Estimates, from a fitted model

Table. ML-estimated C_12 [GPa].
Ho2VCrO7 (holmium vanadium chromium oxide), 102
P0.94As0.06, 13.1
Al0.8Co6.32W0.8448Ru0.0352, 170
Ni0.1Cu0.9 intermetallic, 113
Rb2BaCr2O8 (rubidium barium chromium oxide), 29.9
MnBr2O6, 18.0
In1.19Cr1.81, 54
rhombohedral FeCa2AsO6 (R3), 104
Bi2Ti2S7, 26.4
strontium bromate (Sr(BrO3)2), 22.7
Lu2S3O12, 30.5
cubic CsBiCl4 (cesium bismuth chloride) (Fm-3m), 9.1
Dy2Pb2O7, 104
AlCu2 intermetallic, 104
Dy2Zr2O7, 105
MgPb3P2O9, 48.1